Surrogate-model predictions

| crystal | method | W_sep [J/m²] |
|---|---|---|
| P-43m Cu3TaS4(100) on I41/a SrZnF4(001) | surrogate r²SCAN+rVV10 | 0.67 |